Neural-network predictions for real and hypothetical materials (not simulated directly):

Calculations on Y₃Mg₄Ag₂ [C2/m] with ML-DFT-r2SCAN yield an absorption of a small sphere in water (400 to 700 nm) of 26 μm²/μm³.
With ML-DFT-r2SCAN, we obtain for Nb₃RuN [Cmcm] an absorption of a small sphere in water (400 to 700 nm) of 10 μm²/μm³.
With ML-DFT-r2SCAN, we obtain for Ti4AuInN2 [P-6m2] an absorption of a small sphere in water (400 to 700 nm) of 15 μm²/μm³.
Calculations on Ti₄PdGe [P2/m] with ML-DFT-r2SCAN yield an absorption of a small sphere in water (400 to 700 nm) of 14 μm²/μm³.
With ML-DFT-r2SCAN, we obtain for Pt₆CoRh₂ [Amm2] an absorption of a small sphere in water (400 to 700 nm) of 10 μm²/μm³.
With ML-DFT-r2SCAN, we obtain for Ba₂CuRh₃Al₄ [C2/m] an absorption of a small sphere in water (400 to 700 nm) of 23 μm²/μm³.
Calculations on Hf4Ge3In [P4/mmm] with ML-DFT-r2SCAN yield an absorption of a small sphere in water (400 to 700 nm) of 13 μm²/μm³.
Calculations on Au₃In₂Al₃ [P1̄] with ML-DFT-r2SCAN yield an absorption of a small sphere in water (400 to 700 nm) of 11 μm²/μm³.
With ML-DFT-r2SCAN, we obtain for SnAu4Zn5 [P4/mmm] an absorption of a small sphere in water (400 to 700 nm) of 11 μm²/μm³.
With ML-DFT-r2SCAN, we obtain for Y₂NiIrAl₄ [Amm2] an absorption of a small sphere in water (400 to 700 nm) of 18 μm²/μm³.
Calculations on Zr₂InN [R3̄m] with ML-DFT-r2SCAN yield an absorption of a small sphere in water (400 to 700 nm) of 14 μm²/μm³.
With ML-r2SCAN+rVV10, we obtain for Pd₂CuSe₆ [P3̄1m] an absorption of a small sphere in water (400 to 700 nm) of 15 μm²/μm³.
Calculations on Sr₆Ga₃CuTe₂Pt₅ [Amm2] with ML-DFT-r2SCAN yield an absorption of a small sphere in water (400 to 700 nm) of 20 μm²/μm³.
Calculations on In₆SnSb₂ [C2/m] with ML-r2SCAN+rVV10 yield an absorption of a small sphere in water (400 to 700 nm) of 7.5 μm²/μm³.
Calculations on SrMg₂CdSi₂ [P4₂/nmc] with ML-DFT-r2SCAN yield an absorption of a small sphere in water (400 to 700 nm) of 7.4 μm²/μm³.
Calculations on BaInRh [P4/nmm] with ML-DFT-r2SCAN yield an absorption of a small sphere in water (400 to 700 nm) of 22 μm²/μm³.
Calculations on Sc₂Ni₃Zr [R3̄m] with ML-DFT-r2SCAN yield an absorption of a small sphere in water (400 to 700 nm) of 15 μm²/μm³.
With ML-DFT-r2SCAN, we obtain for Ca₄ZrPa₃N₈ [R3̄m] an absorption of a small sphere in water (400 to 700 nm) of 4.0 μm²/μm³.
With ML-DFT-r2SCAN, we obtain for Sr₂Pd₃CuGa₄ [P4̄m2] an absorption of a small sphere in water (400 to 700 nm) of 32 μm²/μm³.
Calculations on Hf₆Mn₃Nb₅Mo₂Rh₄ [C2/m] with ML-DFT-r2SCAN yield an absorption of a small sphere in water (400 to 700 nm) of 11 μm²/μm³.
With ML-DFT-r2SCAN, we obtain for TaRhIrCu [P4mm] an absorption of a small sphere in water (400 to 700 nm) of 9.0 μm²/μm³.
With ML-DFT-r2SCAN, we obtain for Al₄GeB [P4/mcc] an absorption of a small sphere in water (400 to 700 nm) of 7.0 μm²/μm³.
Calculations on CaRu₇ [Fm3̄m] with ML-DFT-r2SCAN yield an absorption of a small sphere in water (400 to 700 nm) of 7.8 μm²/μm³.
With ML-r2SCAN+rVV10, we obtain for Ca₂YTe₃ [Immm] an absorption of a small sphere in water (400 to 700 nm) of 2.9 μm²/μm³.
Calculations on BaAl₂Zn₁₉Pt₁₅ [Cmcm] with ML-DFT-r2SCAN yield an absorption of a small sphere in water (400 to 700 nm) of 20 μm²/μm³.
With ML-DFT-r2SCAN, we obtain for Sr₇Fe₄Cu₆As₈P₂ [P6̄m2] an absorption of a small sphere in water (400 to 700 nm) of 13 μm²/μm³.
Calculations on GdCoRuGe₂ [I4̄m2] with ML-DFT-r2SCAN yield an absorption of a small sphere in water (400 to 700 nm) of 16 μm²/μm³.
With ML-DFT-r2SCAN, we obtain for CeZn₃ [Pnma] an absorption of a small sphere in water (400 to 700 nm) of 15 μm²/μm³.
Calculations on GaAs₂ [Pnnm] with ML-DFT-r2SCAN yield an absorption of a small sphere in water (400 to 700 nm) of 7.7 μm²/μm³.
Calculations on GdMo₂Al₄ [I4/mmm] with ML-DFT-r2SCAN yield an absorption of a small sphere in water (400 to 700 nm) of 14 μm²/μm³.
Calculations on PdPt₂Zn [Cmmm] with ML-DFT-r2SCAN yield an absorption of a small sphere in water (400 to 700 nm) of 17 μm²/μm³.
Calculations on Ca₄Cu₂Zn₃ [C2/m] with ML-DFT-r2SCAN yield an absorption of a small sphere in water (400 to 700 nm) of 37 μm²/μm³.